Rough figures, taken from calculations and perturbed at random.

For a MoSeTe/CdI2 heterobilayer, the approximate r2SCAN+rVV10 with HSE06 band edges conduction band offset (MoSeTe relative to CdI2) is 0.3 eV.
Density functional theory with approximate r2SCAN+rVV10 with HSE06 band edges puts the conduction band offset (PtTeSe relative to Cu2WS4) for a PtTeSe/Cu2WS4 heterobilayer at -0.58 eV.
Method: approximate r2SCAN+rVV10 with HSE06 band edges; property: conduction band offset (CaI2 relative to InOBr); structure: a CaI2/InOBr heterobilayer; value: 1.8 eV.
If approximate r2SCAN+rVV10 with HSE06 band edges is used for a LaOCl/HgI2 heterobilayer, the resulting conduction band offset (LaOCl relative to HgI2) is 1.8 eV.
Our approximate r2SCAN+rVV10 with HSE06 band edges estimate of the conduction band offset (ZnPS3 relative to phosphorene) for a ZnPS3/phosphorene heterobilayer is about 0.8 eV.
In this work, the conduction band offset (LaOBr relative to GeI2) for a LaOBr/GeI2 heterobilayer at the approximate r2SCAN+rVV10 with HSE06 band edges level is about 1.3 eV.
